These calculated values have been blurred a little, so none is exact

monoclinic ZrO2 in P21/c, nearest-neighbour configuration of Ga substituting for Zr and N at a site normally held by O by approximate HSE06 -> depth of the +3/+2 level below the CBM 3.27 eV